Estimated by a model fitted to DFT

{"formula": "SiC", "sg": "P63mc", "case": "vacancy-mediated indium diffusion, 4H, on Si's site, paired with a vacancy of Si, charge +1", "xc": "ML-predicted r2SCAN", "long-range migration barrier [eV]": 6.15}
{"formula": "HfZrO4", "sg": "Pc", "case": "migration of interstitial Mn, ordered ferroelectric, charge +3", "xc": "ML-HSE06", "long-range migration barrier [eV]": 2.25}